Output of a DFT surrogate (not simulated directly)

Compound & Space group & Case & Functional & Remark & Result \\
\hline
calcium & #194 & isolated Sr solute atom & ML-r²SCAN & - & impurity solution energy relative to its pure element 0.40 eV \\
Pd (001) bonded to MoB (112) (α-MoB structure) & - & - & ML-r²SCAN+rVV10 & this method failed a lab check & interface separation energy 4.28 J/m² \\
Al & Fm-3m & dilute In solute & ML-r²SCAN & - & impurity solution energy relative to its pure element 0.82 eV \\
Ge5Te4Se & Imm2 & Se vacancy & ML-HSE & further charges may be stable & (0/-1) defect level above the top of the valence band 0.00 eV \\
β-Al$_{0.25}$In$_{0.25}$Ga$_{1.5}$O$_3$/β-Ga$_{1.25}$Al$_{0.75}$O$_3$ heterojunction on a (001) β-Al$_{0.75}$In$_{0.25}$GaO$_3$ substrate & - & - & an ML model of a dielectric-dependent hybrid + SOC & this method failed a lab check & conduction band offset (β-Al$_{0.75}$Ga$_{1.25}$O$_3$ relative to β-Al$_{0.25}$In$_{0.25}$Ga$_{1.5}$O$_3$) 0.62 eV \\
L12 VRh$_3$ (100) covered by tetragonal Sn (100) & - & - & ML-r²SCAN+rVV10 & this method failed a lab check & work of separation per unit area 3.61 J/m² \\
trigonal HfS$_2$ (0001) on a cubic GaSb (110) substrate & - & - & ML-r²SCAN+rVV10 with HSE06 band edges & - & valence band offset (HfS$_2$ relative to GaSb) -1.75 eV \\
melt-quenched amorphous Zr$_{0.6}$Si$_{0.34}$Hf$_{0.06}$O$_2$ & - & - & ML-r²SCAN with HSE06's shift & a learned potential made the glass; this method failed a lab check & predicted Tauc gap 5.39 eV \\
4H-SiC (0001) covered by La$_3$S$_4$ & - & - & ML-r²SCAN with HSE06 band edges & this method failed a lab check & n-type barrier height 0.65 eV \\
Sr3W2O9 & C2/c & Ga on O's site, in the growth that favours it most & ML-r²SCAN with HSE06 band edges & further charges may be stable & energy of defect formation with the Fermi level at the gap centre 0.60 eV \\
MgBiAsO$_5$ & #14 & - & ML-r²SCAN & - & CBM effective mass 1.04 m_e \\
Rh-Ir compound RhIr$_7$ & #225 & - & ML-r²SCAN & - & bulk elastic modulus 362 GPa \\
Cs3Li3Y6Se8O4 & P3m1 & (11-20) surface, from the bulk band edges & ML-HSE & - & valence band maximum below the vacuum level 4.88 eV \\
BiZr$_6$LaCa$_3$O$_{11}$ & #167 & at 300 K & ML-r²SCAN & - & lattice thermal conductivity κ$_l$ in the absence of isotopic disorder 6.1 W/m·K \\
rhombohedral InSe (0001) on an orthorhombic LaYO$_3$ (001) substrate & - & - & ML-r²SCAN+rVV10 with HSE06 band edges & - & valence band offset (InSe relative to LaYO$_3$) 0.23 eV \\
Be$_4$P$_2$Te$_3$ (101) surface & #115 & - & ML-r²SCAN & - & surface energy γ 0.56 J/m² \\